A fitted model's guesses for materials that may not exist.

Q: What does ML-HSE06, of the electrons alone, at long wavelengths give for Sr3MgTcO6 [R-3c]?
A: The birefringence Δn is 0.074.

Q: What does ML-r2SCAN, of the electrons alone, at long wavelengths give for Na2Sr2Al(PO4)3 [P-3m1]?
A: The birefringence Δn is 0.011.